formula, space group, system, theory, result
(130) Nb4NiY2 surface, Cmcm, -, ML-DFT-r2SCAN, Ead of O using r²SCAN -3.4 eV
(11-21) CaHoMgPd3 surface, P-62m, -, ML-RPBE, Ead of H using RPBE -0.4 eV
(001) AuBa6Pd5Rh2 surface, C2/m, -, ML-DFT-r2SCAN, r²SCAN adsorption energy of OOH 1.6 eV
(100) GaPd2Sb surface, P2_1/c, -, ML-RPBE, Ead of O using RPBE 1.2 eV
CoGe2, Fm-3m, (111) surface, ML-RPBE, Ead of H using RPBE 0.0 eV
(001) RuSi3Sr surface, I4mm, -, an ML model of the study of adsorption in HSE06 (starting from r2SCAN's structures), energy of adsorption of CH3 from the Heyd–Scuseria–Ernzerhof (HSE06) functional 0.3 eV
(001) In3LaSc7Zr16 surface, C2/m, -, ML-RPBE, Ead of C using RPBE 0.7 eV
(110) CuSTeY surface, P2_1/c, -, ML-RPBE, Ead of C using RPBE 4.4 eV
(0001) AgGaHf surface, P-62m, -, an ML model of the study of adsorption in HSE06 (starting from r2SCAN's structures), energy of adsorption of CO from the Heyd–Scuseria–Ernzerhof (HSE06) functional -2.2 eV
(112) LiMn2Ni9 surface, P4/mmm, -, ML-RPBE, Ead of C using RPBE 1.7 eV
(031) NPZr2 surface, Amm2, -, an ML model of the study of adsorption in HSE06 (starting from r2SCAN's structures), energy of adsorption of CO from the Heyd–Scuseria–Ernzerhof (HSE06) functional -1.8 eV
(100) CeOsSi surface, P4/nmm, -, ML-RPBE, Ead of C using RPBE 1.5 eV
(0001) Fe3SeTa2 surface, P6_3/mmc, -, ML-RPBE, Ead of S using RPBE -2.4 eV
(321) AgHgTi6 surface, Pm-3, -, "ML-BEEF-vdW, on RPBE's structures", BEEF-vdW-computed energy of adsorption for CH3 -0.3 eV
(110) As4Cu12O13 surface, I-43m, -, ML-DFT-r2SCAN, Ead of H using r²SCAN -0.5 eV
(101) Ba3In2P4 surface, C2/c, -, an ML model of the study of adsorption in HSE06+D4 (starting from r2SCAN's structures), E_ads(H) from HSE06+D4 0.1 eV
(001) Ga2NbPd9 surface, P4/mmm, -, "ML-BEEF-vdW, on RPBE's structures", BEEF-vdW-computed energy of adsorption for CO -1.3 eV
Ir2MoO7, P21, (011) surface, an ML model of the study of adsorption in HSE06 (starting from r2SCAN's structures), H adsorption energy (HSE06) -1.7 eV
CaRhPdSi, Cmcm, (001) surface, an ML model of the study of adsorption in HSE06 (starting from r2SCAN's structures), H adsorption energy (HSE06) -0.7 eV
(110) Mg41Pr5 surface, I4/m, -, an ML model of the study of adsorption in HSE06+D4 (starting from r2SCAN+rVV10's structures), E_ads(S) from HSE06+D4 -2.8 eV
(210) CHfSi surface, Pnma, -, an ML model of the study of adsorption in HSE06 (starting from r2SCAN's structures), S adsorption energy (HSE06) -1.8 eV
Ag2MgGeS4, I-42d, (114) surface, an ML model of the study of adsorption in HSE06 (starting from r2SCAN+rVV10's structures), O adsorption energy (HSE06) 1.5 eV
(310) Ba3Pd2 surface, Pbcn, -, ML-RPBE, Ead of O using RPBE -1.9 eV
(112) Ba3Ti surface, I4/mmm, -, "ML-BEEF-vdW, on RPBE's structures", "ΔE_ads of H* (DFT, BEEF-vdW) -0.6 eV"